Provenance: each value below was estimated by a machine-learned model emulating the named method, and none was calculated or measured. Some random noise has been added.

System: an interface holding 0.56 ML of N between nickel (111) and zirconia (101) (tetragonal zirconia structure) (remark: this method failed a lab check: a work of adhesion's change between two substrates); functional: ML-r²SCAN+rVV10; work of separation (relaxed, with the impurity staying on whichever surface gives the lower energy): about 1.1 J m⁻².
Going by ML-r²SCAN, the relaxed work of adhesion for hafnium oxide (111) (baddeleyite structure) coated with nickel monoaluminide (110), with H impurities at 8.9e14 cm⁻² at the boundary (remark: not checked against measurements) should be 0.67 J m⁻².
As for ZrO2-terminated barium zirconate (001) (cubic perovskite type) coated with copper (111), with 0.10 ML of B at the boundary (remark: not checked against measurements), the relaxed separation work with ML-r²SCAN comes out at about 1.6 J m⁻².
The work of adhesion (energy per area to part the interface into relaxed surfaces, leaving the impurity where the energy is lower) that ML-r²SCAN+rVV10 assigns to the silver (111)-on-yttrium fluoride (111) (β-YF3 type) interface carrying an amount of Zr equivalent to 1/2 ML (remark: this method failed a lab check: a work of adhesion's change between two substrates) is 1.2 J m⁻².
Within the ML-r²SCAN+rVV10 approximation, the separation energy per unit area (after relaxation, impurity kept on the side that minimizes the energy) for aluminum (111) on magnesium fluoride (110) (rutile type) with 2.5e14 H atoms per square centimetre where the two meet (remark: this method failed a lab check: a work of adhesion's change between two substrates) takes the value 0.55 J m⁻².
For reference, the ML-r²SCAN relaxed work of separation (cost per unit area of detaching the film, with the impurity on the more favourable face) for the lanthanum (111)-on-dititanium nitride (101) (anti-rutile type) interface carrying N impurities at 1.1e15 cm⁻² (remark: not checked against measurements) is 2.7 J m⁻².
The short answer is that the ML-r²SCAN work of separation (relaxed separated slabs minus the joined interface, per unit area, with the impurity on its preferred side) for indium (101) on zirconium carbide (001) (rock salt type) with 11.8 F atoms per square nanometre where the two meet (remark: not checked against measurements) is 1.2 J m⁻².
This section concerns an overlayer of tin (100) on Nb-terminated Nb₂AlC (0001) (211 MAX type) with Cl at 1.20 monolayer coverage at the buried interface (remark: not checked against measurements), whose interfacial work of separation (both surfaces relaxed, impurity retained by the one that binds it more strongly) in ML-r²SCAN is 0.4 J m⁻².
Applied to titanium (0001)/calcium fluoride (111) (fluorite type) with 0.75 ML of H between film and substrate (remark: this method failed a lab check: a work of adhesion's change between two substrates), ML-r²SCAN+rVV10 gives the work of separation (relaxed, with the impurity staying on whichever surface gives the lower energy) as 0.7 J m⁻².
The ML-r²SCAN+rVV10 number for the separation energy per unit area (after relaxation, impurity kept on the side that minimizes the energy) of a layer of chromium (110) on a substrate of sodium oxide (111) (antifluorite type) with 1/3 ML of Cl sandwiched between them (remark: this method failed a lab check: a work of adhesion's change between two substrates) is about 0.57 J m⁻².
Note that the ML-r²SCAN impurity-modified work of separation for the gallium (010)/tantalum monoboride (111) (CrB type) stack with Cl at 0.62 monolayer coverage between the layers (remark: not checked against measurements) is about 0.85 J m⁻².
The ML-r²SCAN number for the relaxed separation work (lower of the values for leaving the impurity on the film or on the substrate) of an overlayer of niobium (110) on magnesium titanate (101̄4) (ilmenite type) with Mn at 10.7 atoms per nm² at the buried interface (remark: not checked against measurements) is 1.5 J m⁻².
The ML-r²SCAN number for the work of separation of an interface holding Mn impurities at 5.8e14 cm⁻² between thallium (0001) and zirconium carbide (001) (rock salt type) (remark: not checked against measurements) is 1.8 J m⁻².
